Properties predicted by machine learning for known or invented materials (not simulated directly).

ML-DFT-r2SCAN run on CaAuInGa [C2/m], In and Au on each other's sites, charge: 0 finished: energy to exchange two nearby atoms = 0.62 eV
ML-DFT-r2SCAN run on monoclinic PdH₂S₄O₁₄ [P2₁/c, No. 14], neutral hydrogen vacancy, at the H-rich extreme finished: defect formation energy = 2.73 eV
ML-r2SCAN with HSE06 band edges run on kieserite (MgSO₄·H₂O), fluorine substitutional on oxygen, in the growth regime where the defect forms most readily (remark: further charges may be stable) finished: formation energy with Fermi level in mid gap = 1.83 eV
ML-DFT-r2SCAN run on Ta host with In solute at T = 400 K finished: free energy of segregation to grain boundaries = -0.37 eV
ML-r2SCAN+rVV10 run on melt-quenched amorphous Nb₀.₅Hf₀.₃Ta₀.₂O₂.₃₅ (remark: a learned potential made the glass) finished: density = 6.18 g/cm³
ML-HSE06 with spin–orbit coupling run on AlSb₀.₃₇₅As₀.₆₂₅–Ga₀.₅₆₂₅In₀.₄₃₇₅P heterointerface on Ge(001) (remark: this method failed a lab check) finished: hole barrier from the first layer into the second = 0.58 eV
ML-HSE06 with spin–orbit coupling run on In₀.₃₇₅Ga₀.₆₂₅As₀.₈₁₂₅Sb₀.₁₈₇₅–AlSb₀.₇₅As₀.₂₅ heterointerface on InAs(001) (remark: this method failed a lab check) finished: hole barrier from the first layer into the second = 0.24 eV
ML-r2SCAN+rVV10 run on TeS7 [P21], temperature: 300 finished: mean lattice thermal conductivity with one isotope of each element at 300 K by the Boltzmann equation in r2SCAN = 0.96 W/(m K)
ML-DFT-r2SCAN run on cubic GaIn₂ [Fm3̄m, No. 225] finished: resistivity at 300 K = 9.9 μΩ cm
an ML model of the study of a defect (r2SCAN+rVV10, against HSE06's band edges) run on hexagonal K₆ZnS₄ [P6₃mc, No. 186], nitrogen substitutional on sulfur (remark: further charges may be stable) finished: defect's formation energy in mid-gap, under the growth that favours it = 2.71 eV
ML-r2SCAN+rVV10 run on orthorhombic Ca₅In₂Sb₆ [Pbam, No. 55] finished: predicted band gap = 0.28 eV
ML-r2SCAN with HSE06 band edges run on post-titanite CaGe₂O₅, cobalt substitutional on germanium, in the growth regime where the defect forms most readily (remark: further charges may be stable) finished: formation energy with Fermi level in mid gap = 0.76 eV
ML-DFT-HSE06 run on Hf4Zr7Cr21Se43 [R-3] finished: predicted band gap = 0.00 eV
ML-DFT-r2SCAN run on NaLaSiS4 [I-42m], at 300 K finished: isotopically pure lattice thermal conductivity = 1.00 W/(m K)
ML-r2SCAN+rVV10 with HSE06 band edges run on hexagonal CdSe(0001)A with a Hf₃AlN(001) overlayer (remark: this method failed a lab check) finished: electron barrier = -0.26 eV
ML-r2SCAN+rVV10 run on amorphous Ta76Hf24 oxide (remark: a learned potential made the glass) finished: Young's modulus = 101 GPa